Machine-learning estimates, not calculations

## P-31m Ta2N(10-10) on P42/mnm SnO2(100)
ML-estimated r²SCAN+rVV10 results
remark: this method failed a lab check: work of separation
work of separation: 3.58 J/m^2